# Neural-network predictions for real and hypothetical materials (not calculations)

Task: estimate the ML-r²SCAN result for In2NiPtMg4 (P21/c).
Answer: width of the hyperbolic frequency range 0.000 eV

Task: estimate the ML-r²SCAN result for AuPt$_{2}$V$_{2}$ (P4/mbm, No. 127).
Answer: width of the hyperbolic frequency range 0.000 eV